Surrogate-model predictions

Compound & Case & Method & Remark & Result \\
\hline
polar orthorhombic HfO2 & H atom at an interstitial site beside Re substituting for Hf & ML-predicted HSE06 & shallow levels aren't counted & thermodynamic -3/-4 level above the valence band 5.34 eV \\
hafnon, HfSiO4 & Hf vacancy next to a single Be atom replacing Si & estimated HSE06 & shallow levels aren't counted & ε(-1/-2) above the valence band maximum 1.88 eV \\